## Ir3BiBa2O11 [P2/m]
ML-r2SCAN+rVV10 results
estimated energy gap: 0.00 eV

## YSi5 [P-3m1]
ML-r2SCAN meta-GGA results
bulk elastic modulus: 87 GPa